## GaYO3 [Pcca]
ML-r2SCANh results
remark: without LO-TO splitting
highest Γ-point phonon frequency: 778 cm^-1

## FeO4Se [P21/c]
ML-r2SCAN+U results
remark: without LO-TO splitting
highest Γ-point phonon frequency: 911 cm^-1

## Pd3CsSe3 [Fmm2]
ML-DFT (r2SCAN) results
remark: without LO-TO splitting
highest Γ-point phonon frequency: 251 cm^-1

## copper titanate [C2/m]
ML-DFT (r2SCAN) results
remark: without LO-TO splitting
highest Γ-point phonon frequency: 765 cm^-1

## In4Sn2GaAg [I-42m]
ML-HSE06+D3 results
remark: without LO-TO splitting
highest Γ-point phonon frequency: 186 cm^-1

## C2H6N4KO4P [C2/c]
ML-r2SCAN+rVV10 results
remark: without LO-TO splitting
highest Γ-point phonon frequency: 3586 cm^-1

## Y2Sc4O9 [P-3c1]
ML-DFT (r2SCAN) results
remark: without LO-TO splitting
highest Γ-point phonon frequency: 677 cm^-1

## BiNi2Se6 [P21/c]
ML-r2SCAN+rVV10 results
remark: without LO-TO splitting
highest Γ-point phonon frequency: 253 cm^-1

## MgBaSbF [P4/nmm]
ML-PBEsol+U results
remark: without LO-TO splitting
highest Γ-point phonon frequency: 280 cm^-1

## Ag2SeS3 [P21/c]
ML-DFT (r2SCAN) results
remark: without LO-TO splitting
highest Γ-point phonon frequency: 395 cm^-1

## C5H7Cl3N2O [P-1]
ML-DFT (r2SCAN) results
remark: without LO-TO splitting
highest Γ-point phonon frequency: 3422 cm^-1

## WLa2O6 [Pmn21]
ML-DFT (r2SCAN) results
remark: without LO-TO splitting
highest Γ-point phonon frequency: 868 cm^-1

## Ruddlesden–Popper Sn2Sr3O7 [Cmc21]
ML-DFT (r2SCAN) results
remark: without LO-TO splitting
highest Γ-point phonon frequency: 729 cm^-1

## CeMg6Ta4PdO20 [Pmn21]
ML-DFT (r2SCAN) results
remark: without LO-TO splitting
highest Γ-point phonon frequency: 837 cm^-1

## Al7Nb7TaLiO31 [P321]
ML-DFT (r2SCAN) results
remark: without LO-TO splitting
highest Γ-point phonon frequency: 909 cm^-1

## Sn2Co2WHf [P-4m2]
ML-DFT (r2SCAN) results
remark: without LO-TO splitting
highest Γ-point phonon frequency: 262 cm^-1

## Ir20Ti3B6 [Fm-3m]
ML-DFT (r2SCAN) results
remark: without LO-TO splitting
highest Γ-point phonon frequency: 579 cm^-1

## Ga3Zn2Ge5 [P-6m2]
ML-DFT (r2SCAN) results
remark: without LO-TO splitting
highest Γ-point phonon frequency: 244 cm^-1

## Sr2GeSe4 [Pnma]
ML-hybrid DFT (HSE06) results
remark: without LO-TO splitting
highest Γ-point phonon frequency: 293 cm^-1

## HgAg2SiSeS3 [Cm]
ML-r2SCAN+rVV10 results
remark: without LO-TO splitting
highest Γ-point phonon frequency: 510 cm^-1

## Bi3PSe6 [R3m]
ML-r2SCAN+rVV10 results
remark: without LO-TO splitting
highest Γ-point phonon frequency: 322 cm^-1

## Os2Y [Fd-3m]
ML-DFT (r2SCAN) results
remark: without LO-TO splitting
highest Γ-point phonon frequency: 228 cm^-1

## beta-silver orthovanadate
ML-DFT (r2SCAN) results
remark: without LO-TO splitting
highest Γ-point phonon frequency: 783 cm^-1

## Hf3ScN5 [Pbam]
ML-DFT (r2SCAN) results
remark: without LO-TO splitting
highest Γ-point phonon frequency: 751 cm^-1

## Zr3Y5Ge2Sb5O30 [P-1]
ML-DFT (r2SCAN) results
remark: without LO-TO splitting
highest Γ-point phonon frequency: 821 cm^-1

## IrLi4Ba4S6O4 [R-3c]
ML-PBEsol+U results
remark: without LO-TO splitting
highest Γ-point phonon frequency: 665 cm^-1

## Cu3Ca3SiGe2O12 [Pnma]
ML-r2SCAN+U results
remark: without LO-TO splitting
highest Γ-point phonon frequency: 966 cm^-1

## SrAs2O6 [P63/mcm]
ML-DFT (r2SCAN) results
remark: without LO-TO splitting
highest Γ-point phonon frequency: 763 cm^-1

## Sc5Gd3O12 [P1]
ML-DFT (r2SCAN) results
remark: without LO-TO splitting
highest Γ-point phonon frequency: 651 cm^-1

## cerium scandate [Pnma]
ML-r2SCAN+U results
remark: without LO-TO splitting
highest Γ-point phonon frequency: 659 cm^-1

## CaPrAuTe3 [P21/m]
ML-r2SCAN+rVV10 results
remark: without LO-TO splitting
highest Γ-point phonon frequency: 172 cm^-1

## Zn3GeSe2F6 [C2]
ML-DFT (r2SCAN) results
remark: without LO-TO splitting
highest Γ-point phonon frequency: 614 cm^-1